Estimated by a model fitted to DFT

formula	symmetry	case	theory	remark	energy of the 0/-2 transition above the valence band top [eV]
monoclinic HfO2	P21/c	F_O substitution next to interstitial Cu	ML-predicted HSE06	shallow levels aren't counted	5.37